Surrogate-model predictions

| crystal | theory | remark | work of separation [J/m²] |
|---|---|---|---|
| hexagonal LaZn5(11-21) on monoclinic ZrO2(11-1) | estimated r²SCAN+rVV10 | this method failed a lab check: work of separation | 1.17 |